Estimates for ideal, clean interfaces

| Formula | Theory | Remark | Separation work [J/m^2] |
|---|---|---|---|
| orthorhombic Cr₃C(010)/cubic K₂Se(110) interface | ML-r2SCAN+rVV10 | this method failed a lab check: work of separation | 1.22 |
| rhombohedral PdCoO₂(01-12)/TaN(11-20) [P-62m] interface | ML-r2SCAN+rVV10 | - | 2.37 |